Machine-learning estimates, not calculations

Compound & Theory & Remark & Result \\
\hline
cubic YIr$_{2}$(111)/cubic LaZn(100) & ML-r2SCAN+rVV10 & - & work of separation (WoS) 3.39 J m-2 \\
zinc-blende ZnTe(110)/hexagonal ZnO(10-10) & ML-r2SCAN+rVV10 & - & work of separation (WoS) 0.54 J m-2 \\
Pm-3m Sr3SnO(100) on R-3c Ni3C(10-14) & ML-r2SCAN+rVV10 & - & work of separation (WoS) 2.43 J m-2 \\
tetragonal CoSn$_{2}$(110)/rhombohedral LaAlO$_{3}$(10-14) & ML-r2SCAN+rVV10 & this method failed a lab check: work of separation & work of separation (WoS) 0.87 J m-2 \\
anti-ThCr2Si2-type Gd$_{2}$BiO$_{2}$(103)/orthorhombic BaSiO$_{3}$(001) & ML-r2SCAN+rVV10 & this method failed a lab check: work of separation & work of separation (WoS) 1.1 J m-2 \\
Fm-3m TaC(100) on R-3m YOF(0001) & ML-r2SCAN+rVV10 & this method failed a lab check: work of separation & work of separation (WoS) 0.81 J m-2 \\
orthorhombic Nb$_{2}$C(201)/hexagonal LiPd(10-10) & ML-r2SCAN+rVV10 & - & work of separation (WoS) 3.45 J m-2 \\
cubic HfW$_{2}$(100)/orthorhombic Bi$_{2}$GeO$_{5}$(110) & ML-r2SCAN+rVV10 & this method failed a lab check: work of separation & work of separation (WoS) 3.5 J m-2 \\
CsCl-type LiTl(110)/orthorhombic PdSi(101) & ML-r2SCAN+rVV10 & - & work of separation (WoS) 1.76 J m-2 \\
Ni(111) deposited on V-ended V$_{3}$Si(111) & ML-r2SCAN+rVV10 & this method has passed no lab check, and failed one on pairs that react & interfacial cleavage energy 4.45 J m-2 \\
rhombohedral AgScO$_{2}$(11-20)/monoclinic Ga$_{2}$S$_{3}$(010) & ML-r2SCAN+rVV10 & - & work of separation (WoS) 1.03 J m-2 \\
Pm-3m VRh3(110) on R-3c GaF3(01-12) & ML-r2SCAN+rVV10 & this method failed a lab check: work of separation & work of separation (WoS) 1.53 J m-2 \\
P63/mcm Zr5Ge3(10-10) on P6/mmm NbAu2(10-11) & ML-r2SCAN+rVV10 & - & work of separation (WoS) 3.76 J m-2 \\
γ-AgI(110)/cubic RuSi(110) & ML-r2SCAN+rVV10 & - & work of separation (WoS) 1.19 J m-2 \\
orthorhombic Nb$_{3}$B$_{4}$(001)/delafossite PtCoO$_{2}$(0001) & ML-r2SCAN+rVV10 & - & work of separation (WoS) 6.48 J m-2 \\
tetragonal CuAu(110)/cubic ZrC(100) & ML-r2SCAN+rVV10 & - & work of separation (WoS) 2.07 J m-2 \\
L12 ThRh$_{3}$(110)/tetragonal V$_{3}$B$_{2}$(201) & ML-r2SCAN+rVV10 & - & work of separation (WoS) 5.35 J m-2 \\
cubic Nb$_{3}$Sn(100)/cubic AuZn(111) & ML-r2SCAN+rVV10 & - & work of separation (WoS) 3.26 J m-2 \\
P6/mmm AlB2(0001) on Fm-3m HfO2(111) & ML-r2SCAN+rVV10 & this method failed a lab check: work of separation & work of separation (WoS) 1.01 J m-2 \\
Pm-3m Pd3Sn(111) on I4/mmm TiAl3(101) & ML-r2SCAN+rVV10 & - & work of separation (WoS) 3.35 J m-2 \\
R-3 CaPtF6(11-20) on P63/m Si3N4(10-10) & ML-r2SCAN+rVV10 & - & work of separation (WoS) 2.19 J m-2 \\
cubic GeTe(100)/hexagonal WSe$_{2}$(0001) & ML-r2SCAN+rVV10 & - & work of separation (WoS) 0.34 J m-2 \\
perovskite CaSnO$_{3}$(010)/monoclinic SrBi$_{2}$O$_{4}$(100) & ML-r2SCAN+rVV10 & - & work of separation (WoS) 0.65 J m-2 \\
Fd-3m Ge(110) on I4/mmm Li2CN2(101) & ML-r2SCAN+rVV10 & - & work of separation (WoS) 0.53 J m-2 \\
cubic Ge(100)/tetragonal Th$_{2}$N$_{2}$Te(102) & ML-r2SCAN+rVV10 & - & work of separation (WoS) 1.45 J m-2 \\
hexagonal Y$_{5}$Ge$_{3}$(10-10)/hexagonal Hf(0001) & ML-r2SCAN+rVV10 & - & work of separation (WoS) 3.1 J m-2 \\
Ba(110) deposited on NiSi$_{2}$(110) & ML-r2SCAN+rVV10 & this method has passed no lab check, and failed one on pairs that react & interfacial cleavage energy 1.93 J m-2 \\
tetragonal Ti$_{2}$N(110)/tetragonal Nb$_{3}$Si$_{2}$(110) & ML-r2SCAN+rVV10 & - & work of separation (WoS) 4.65 J m-2 \\
tetragonal Ni$_{3}$P(100)/monoclinic TiO(20-1) & ML-r2SCAN+rVV10 & - & work of separation (WoS) 2.95 J m-2 \\
Sc(0001) deposited on KBr(110) & ML-r2SCAN+rVV10 & this method failed a lab check: a work of adhesion's change between two substrates & interfacial cleavage energy 0.64 J m-2 \\
hexagonal TaB$_{2}$(10-12)/fcc Rh(100) & ML-r2SCAN+rVV10 & - & work of separation (WoS) 5.18 J m-2 \\
tetragonal Hf$_{5}$Te$_{4}$(110)/cubic ZrO$_{2}$(110) & ML-r2SCAN+rVV10 & this method failed a lab check: work of separation & work of separation (WoS) 1.23 J m-2 \\